Approximate values: calculated results with some random noise added.

Using approximate r2SCAN, we find that the upper bound on the migration barrier (in all three dimensions) for O hopping between interstitial positions in GaN (gallium mononitride) (charge state 0) is about 1.5 eV.
The approximate r2SCAN prediction for the transition level above valence band (-2/-3) of the C_Ge–C_Ge center in Ge (germanium) is about 0.92 eV.
Here the electron barrier from the first layer into the second for the junction between AlPSb (Sb content 87.5%) and GaSb, strained to InAs (001) is given by approximate HSE06 with spin–orbit coupling as about -0.3 eV.
What does approximate r2SCAN give for the partition energy (inside In0.5Al0.5As less inside In0.5Ga0.5As) of substitutional O on the As site at the In0.5Al0.5As/In0.5Ga0.5As(001) interface (1.44×10¹⁴/cm²)? -1.08 eV.
